ML estimates (not calculations).

formula & space group & system & method & remark & result \\
\hline
Tl$_{6}$CoSe$_{2}$S$_{2}$ & Fdd2 & (1 3 1) surface & ML-r²SCAN+rVV10 & - & surface formation energy 0.32 J m-2 \\
hexagonal MoTe$_{2}$(0001)/Ca$_{2}$ZnN$_{2}$(001) heterojunction, coincidence cell 2 & - & - & ML-r²SCAN+rVV10 with HSE06 band edges & - & VBM of MoTe$_{2}$ relative to Ca$_{2}$ZnN$_{2}$ -0.65 eV \\
CsO3 & P21/c & - & ML-HSE06 & - & predicted energy band gap 3.20 eV \\
Mo3RbS3 & P6_3/m, #176 & - & ML-r2SCAN & - & modulus of rigidity 21.4 GPa \\
amorphous Te26Si13Se61 & - & - & ML-r²SCAN+D3 & a learned potential made the glass & predicted E$_{gap}$ (excl. tail states) 1.43 eV \\
Sr$_{2}$Mg$_{4}$ZrAu$_{10}$ & Pmma & - & ML-r2SCAN & - & modulus of rigidity 27.3 GPa \\
Al$_{3}$Sc(111) on fluorite-structured BaF$_{2}$(110) & - & - & ML-r²SCAN+rVV10 with HSE06 band edges & - & n-type Schottky barrier 2.71 eV \\
Cs$_{2}$PbThS$_{4}$ & P2/m & at a temperature of 300 K & ML-r²SCAN+rVV10 & - & lattice thermal conductivity without isotope scattering 1.19 W/(m K) \\
germanium-tellurium-sulfur glass (29 at.% Ge, 17 at.% Te and 54 at.% S) & - & - & ML-r²SCAN+D3 & a learned potential made the glass & predicted E$_{gap}$ (excl. tail states) 1.76 eV \\
amorphous Si0.6Ba0.4O1.6 on monolayer WS2 & - & - & ML-r²SCAN with hybrid band edges & a learned potential made the glass; this method failed a lab check & CBM of Si$_{0.6}$Ba$_{0.4}$O$_{1.6}$ relative to WS$_{2}$ 3.01 eV \\
SrGaO$_{3}$ & Pm$\bar{3}$m & (1 0 0) surface & ML-RPBE & - & *CO adsorption energy ΔE from RPBE -1.12 eV \\
titanium carbide & F$\bar{4}$3m & (3 1 1) surface & ML-r2SCAN & - & surface formation energy 2.51 J m-2 \\